Learned estimates of DFT results for real and hypothetical materials (not simulated directly):

1. GdCu(SeO3)2Cl in P-1: ML-DFT-r2SCAN conduction-band effective mass 18.8 m_0
2. MgZnAs2O7 in P-4m2: ML-r2SCAN+U conduction-band effective mass 0.37 m_0
3. ZnGa2SeS3 in P1: ML-HSE06 + SOC conduction-band effective mass 0.249 m_0
4. RbCs3Be4Cl12 in R32: ML-r2SCAN+rVV10 conduction-band effective mass 0.46 m_0
5. Mg4Zn4TeS7 in P-4m2: ML-r2SCAN+rVV10 conduction-band effective mass 0.242 m_0
6. MgBeTe2 in P-4m2: ML-r2SCAN+rVV10 conduction-band effective mass 0.37 m_0
7. Cs2ZrTe3 in P21/c: ML-DFT-r2SCAN conduction-band effective mass 0.94 m_0
8. C20H18O8 in P-1: ML-r2SCAN+rVV10 conduction-band effective mass 5.3 m_0
9. Ba4CaAu2O8 in I4/mmm: ML-DFT-r2SCAN conduction-band effective mass 0.65 m_0
10. Cr3B7O13Cl in F-43c: ML-r2SCAN+U conduction-band effective mass 29 m_0
11. CsRb4Br5 in Immm: ML-r2SCAN+rVV10 conduction-band effective mass 0.38 m_0
12. MgMnP2SO6 in Pnma: ML-DFT-r2SCAN conduction-band effective mass 3.4 m_0
13. C11Al11F2NO3 in P21: ML-r2SCAN+rVV10 conduction-band effective mass 1.35 m_0
14. CuMo2BO8 in P312: ML-DFT-r2SCAN conduction-band effective mass 3.5 m_0
15. FrZnCl2F in I4/mmm: ML-r2SCAN+rVV10 conduction-band effective mass 0.37 m_0
16. Y2In4O9 in R-3: ML-DFT-r2SCAN conduction-band effective mass 0.33 m_0